These calculated values have been blurred a little, so none is exact

Crystal; Space group; System; Method; Remark; Result
rock-salt magnesium monoxide; -; substitutional Li impurity at the Mg site next to a vacancy on the O sublattice; approximate DFT-HSE06; -; ε(+1/0) − Ev 2.94 eV
2H-WSe2; P63/mmc; vacancy of W next to interstitial H; approximate DFT-HSE06; -; ε(+1/0) − Ev 0.04 eV
4H-carborundum; P63mc; substitutional O impurity at the C site next to a substitutional Sc impurity at the Si site; approximate DFT-HSE06; -; ε(0/-1) − Ev 2.28 eV
bixbyite scandium sesquioxide; -; substitutional Mg impurity at the Sc site; approximate DFT-HSE06; the host may rearrange around Mg_Sc(+1); ε(+1/0) − Ev 0.47 eV